Estimates from a network trained on simulations for possibly hypothetical materials (not first-principles results):

CdAl4As4S [Cm, monoclinic] by ML-r2SCANh → estimated band gap Eg 2.53 eV
CsLaGa2Br6 [R3] by ML-r2SCAN+rVV10 → estimated band gap Eg 3.07 eV
Th2OsSn2 [R-3m, rhombohedral] by ML-rev-vdW-DF2 → estimated band gap Eg 0.00 eV
Na2LiRuH6 [R-3, rhombohedral] by ML-r2SCAN meta-GGA → estimated band gap Eg 0.69 eV